Estimates from a network trained on simulations for materials that may not exist (not calculations):

| Formula | Functional | Remark | Result |
|---|---|---|---|
| amorphous Sb14Te32Se54 | ML-r²SCAN+D3 | a learned potential made the glass | estimated energy gap excluding band tails 1.02 eV |
| Si35.3Sr1.1O47.7N15.9 glass | ML-DFT-r2SCAN | a learned potential made the glass | estimated bandgap energy with band tails included 3.67 eV |
| amorphous Al27Se45S28 | ML-DFT-HSE06 | a learned potential made the glass | estimated energy gap excluding band tails 2.41 eV |
| amorphous Ta75Sb25 oxide | ML-DFT-HSE06 | a learned potential made the glass | estimated bandgap energy with band tails included 4.42 eV |
| arsenic-antimony-tellurium-selenium glass (11 at.% As, 12 at.% Sb, 14 at.% Te and 63 at.% Se) | ML-DFT-HSE06 | a learned potential made the glass | estimated energy gap excluding band tails 1.61 eV |
| arsenic-antimony-sulfur glass (36 at.% As, 9 at.% Sb and 55 at.% S) | ML-r²SCAN+D3 | a learned potential made the glass | estimated energy gap excluding band tails 1.95 eV |
| Si19.4Al17.9O56.4N6.3 glass | ML-DFT-r2SCAN | a learned potential made the glass | estimated bandgap energy with band tails included 3.88 eV |
| amorphous Si52Sr48 oxynitride with 17% N | ML-DFT-HSE06 | a learned potential made the glass | estimated bandgap energy with band tails included 4.21 eV |
| Ta16.5Si12.9Sr3.6O59.6N7.4 glass | ML-DFT-r2SCAN | a learned potential made the glass | estimated bandgap energy with band tails included 3.17 eV |
| amorphous Si43Y40La17 oxynitride with 35% N | ML-DFT-r2SCAN | a learned potential made the glass | estimated bandgap energy with band tails included 3.21 eV |
| melt-quenched amorphous Si<sub>0.55</sub>Y<sub>0.24</sub>Ta<sub>0.21</sub>O<sub>1.985</sub> | ML-DFT-HSE06 | a learned potential made the glass | estimated bandgap energy with band tails included 5.25 eV |
| amorphous Si47La38Sr15 oxide | ML-DFT-r2SCAN | a learned potential made the glass | estimated bandgap energy with band tails included 4.46 eV |
| amorphous Si49Al35Mg16 oxide | ML-DFT-r2SCAN | a learned potential made the glass | estimated bandgap energy with band tails included 4.40 eV |
| Si26Mg14.6O45.2N14.3 glass | ML-DFT-r2SCAN | a learned potential made the glass | estimated bandgap energy with band tails included 3.48 eV |
| Si16.8La11.4Al8.4O63.4 glass | ML-DFT-HSE06 | a learned potential made the glass | estimated bandgap energy with band tails included 5.68 eV |
| melt-quenched amorphous SiTaLaO<sub>x</sub>N<sub>y</sub> (Si:Ta:La = 67:18:15, O:N = 61:39) | ML-DFT-HSE06 | a learned potential made the glass | estimated bandgap energy with band tails included 3.66 eV |